Fm-3m TaC(100) on I41/a CaMoO4(112) by ML-r2SCAN+rVV10 with HSE06 band edges (remark: this method failed a lab check) -> electron barrier 0.39 eV
Co2FeAl (110) on top of Cu2MgSiSe4 (110) by ML-r2SCAN+rVV10 with HSE06 band edges (remark: this method failed a lab check) -> electron barrier 1.10 eV
Tb (0001) on top of MgO (100) by ML-r2SCAN+rVV10 with HSE06 band edges (remark: this method failed a lab check; 4f levels left out) -> electron barrier 1.84 eV
YB12 (100) on top of cubic GaN (110) by ML-r2SCAN+rVV10 with HSE06 band edges (remark: this method failed a lab check) -> electron barrier 0.71 eV
LaSb (100) on top of KCl (100) by ML-r2SCAN+rVV10 with HSE06 band edges (remark: this method failed a lab check) -> electron barrier 1.97 eV
NiMnSb (111) on top of CdF2 (111) by ML-r2SCAN+rVV10 with HSE06 band edges (remark: this method failed a lab check) -> electron barrier 0.22 eV
Sb (0001) on top of Mg2Ge (111) by ML-r2SCAN+rVV10 with HSE06 band edges (remark: this method failed a lab check) -> electron barrier 0.35 eV
Au (110) on top of Ba2In2O5 (100) by ML-r2SCAN+rVV10 with HSE06 band edges (remark: this method failed a lab check) -> electron barrier 1.51 eV
TiN (100) on top of Ca2PI (0001) by ML-r2SCAN+rVV10 with HSE06 band edges (remark: this method failed a lab check) -> electron barrier 0.26 eV
Pnma PdSi(011) on P21/c HfO2(10-1) by ML-r2SCAN+rVV10 with HSE06 band edges (remark: this method failed a lab check) -> electron barrier 1.64 eV
NbIr3 (111) on top of rhombohedral GeTe (11-20) by ML-r2SCAN+rVV10 with HSE06 band edges (remark: this method failed a lab check) -> electron barrier 0.50 eV
YZn (111) on top of Ba2ZnN2 (001) by ML-r2SCAN+rVV10 with HSE06 band edges (remark: this method failed a lab check) -> electron barrier 0.16 eV
SrHg (111) on top of MgO2H2 (0001) by ML-r2SCAN+rVV10 with HSE06 band edges (remark: this method failed a lab check) -> electron barrier 1.25 eV
Pd2Si (0001) on top of RbSmS2 (10-14) by ML-r2SCAN+rVV10 with HSE06 band edges (remark: this method failed a lab check; 4f levels left out) -> electron barrier 0.94 eV
P63/mmc Ru(10-10) on F-43m BP(110) by ML-r2SCAN+rVV10 with HSE06 band edges (remark: this method failed a lab check) -> electron barrier 1.24 eV
ZrMo2 (100) on top of BaSnO3 (100) by ML-r2SCAN+rVV10 with HSE06 band edges (remark: this method failed a lab check) -> electron barrier -0.69 eV